Properties predicted by machine learning for real and hypothetical materials (not calculations)

Within ML-HSE06 + SOC, the GaP1−xSbx (x = 0.625)/GaP heterojunction, strained to InAs0.75P0.25 (001) (remark: this method failed a lab check) is found to have a hole barrier from the first layer into the second layer of 0.33 eV.
Within ML-HSE06 + SOC, the MgTe/CdSe1−xTex (x = 0.5) heterojunction, strained to Cd0.375Mg0.625Te (110) (remark: this method failed a lab check) is found to have a hole barrier from the first layer into the second layer of -0.45 eV.
Within ML-HSE06 + SOC, the In0.75Al0.1875Ga0.0625As/In0.3125Ga0.6875As0.4375Sb0.5625 heterojunction, strained to InP (110) (remark: this method failed a lab check) is found to have a hole barrier from the first layer into the second layer of -0.61 eV.
Zn0.125Cd0.6875Mg0.1875S/Zn0.4375Mg0.5625Te on Zn0.575Cd0.425Se(110) was studied in ML-HSE06 + SOC (remark: this method failed a lab check), where its hole barrier from the first layer into the second layer equals -1.44 eV.